Machine-learning estimates, not calculations

Compound, System, Method, Result
monoclinic HfO2, single Ba atom replacing Hf with substitutional Cd on the Hf site as its nearest neighbour, ML-predicted HSE06, complex binding energy for total charge -3 0.52 eV
silicon, N on Si's site next to interstitial Fe, estimated HSE06, fixed-charge binding energy for N_Si(0) + Fe_i(+1) → N_Si–Fe_i(+1) 1.02 eV